Estimates, from a fitted model

Columns: ML-estimated ionization energy [electronvolts]; ML-estimated bandgap [eV]
Xe0.85Zn0.15 (Fm-3m) is 8.43 7.03
Ce₂Zn₇SiP₈ is 5.00 0.76
Be2WSe4 is 5.77 1.43
La₂CGe₄N₆ is 5.16 2.67
SnICl is 6.38 3.06